# Approximate values from a learned model for possibly hypothetical materials

When La3(TeO6)(InO3) [P63, hexagonal] is calculated with ML-r²SCAN, the Young's modulus is 132 GPa.

We ran ML-r²SCAN on PrB2O4Cl [P-1, triclinic] and found that its reflectance below the gap is 0.081.

When Sr2Ta3SnGeIr [P21, monoclinic] is calculated with ML-r²SCAN+rVV10, the rms Fermi velocity is 3.15 ×10⁵ m/s.

We ran ML-r²SCAN+rVV10 on InSn(BF4)F2 [Amm2] and found that its distance to the next valence band is 1.265 eV.

When Mg2CoSi2 [I4/mmm, tetragonal] is calculated with ML-r²SCAN, the density is 3.44 g/cm³.

When Eu3Ho3NiBi2 [P-62m, hexagonal] is calculated with ML-r²SCAN (remark: 4f moments left out), the size of the spin polarisation at Fermi level is 66.2 %.

When ordered SrSe0.8Te0.2 [I4/mmm, tetragonal] is calculated with ML-r²SCAN+rVV10 and r²SCAN, the highest polar longitudinal frequency is 205 cm-1.

We ran ML-r²SCAN+U on Ca2Mo3O8 [P-1, triclinic] (for T = 300 K) and found that its lattice thermal conductivity (c) is 7.5 W/(m K).